Estimates for ideal, clean interfaces

R-3c LaCuO3(11-20) on P6/mmm TaB2(10-11) | estimated r²SCAN+rVV10 | work of separation: 3.14 J/m²
hexagonal NbSi₂(101̄0) on hexagonal BeO(112̄0) | estimated r²SCAN+rVV10 (remark: this method failed a lab check: work of separation) | work of separation: 0.94 J/m²